None of the values below was calculated or measured; each is a machine-learned estimate of what the named method would yield. Some random noise has been added.

In the surrogate DFT-HSE06 description of a nearest-neighbor Zn$_\text{i}$–F$_\text{i}$ pair in cubic ZnTe, the E$_b$ (neutral pair from neutral constituents, > 0 is attractive) is 2.2 eV.
For the Bᵢ-Liᵢ complex in 4H-SiC (P6₃mc, #186), the E_bind (neutral defects, energy cost of separating the pair) at the surrogate DFT-HSE06 level of theory is 0.9 eV.
The predicted binding energy (positive if they attract) (between neutral defects) for a pair made of a substitutional Li impurity at the Ti site and a substitutional In impurity at the Ti site in rutile TiO2 (P42/mnm), using surrogate DFT-HSE06, is -1.13 eV.
For a pair made of a substitutional hydrogen impurity at the arsenic site and a substitutional titanium impurity at the aluminum site in AlAs, we find the surrogate DFT-HSE06 E_b (neutral pair from neutral constituents, positive means attraction) to be 1.91 eV.
For a system consisting of the (Br_O–S_O) defect complex in monoclinic gallia, the surrogate DFT-HSE06 pairing energy for neutral defects (positive if bound) is about -1.2 eV.
For Mg on the Ga site next to Te on the As site in CuAu-type In$_{0.5}$Ga$_{0.5}$As (chemically ordered alloy), we find the surrogate DFT-HSE06 E$_{bind}$ for neutral defects (positive if bound) to be 1.3 eV.
Density functional theory with surrogate DFT-HSE06 puts the binding energy (positive if they attract) (between neutral defects) for the N<sub>P</sub>-Sn<sub>In</sub> complex in indium monophosphide at about 0.9 eV.
As for fluorine substituting for sulfur paired with gold in an interstitial position (F(S)–Auᵢ) in zinc-blende ZnS, the E_bind (> 0 is attractive) for neutral pair from neutral constituents with surrogate DFT-HSE06 comes out at about 3.10 eV.
